Neural-network predictions (not simulated directly).

With ML-r2SCAN+rVV10 with HSE06 band edges, we obtain for Fm-3m SrF2(110) on P-3m1 Ho2O2Se(0001) (remark: 4f levels left out) an Ev(SrF2) - Ev(Ho2O2Se) of -5.5 eV.